These calculated values have been blurred a little, so none is exact

Task: estimate the approximate r2SCAN result for S atom at an interstitial site, q = 0 in GeO2 [P3121] (α-quartz).
Answer: migration barrier (along [0 0 1]) 0.9 eV

Task: estimate the approximate r2SCAN result for As on interstitial sites carrying total charge +5 in Al2O3 [R-3c] (corundum) (remark: r2SCAN's barrier changed by +0.56 eV from the smaller supercell to the larger, so it may not be converged in the cell's size).
Answer: diffusion barrier (in all three dimensions) 4 eV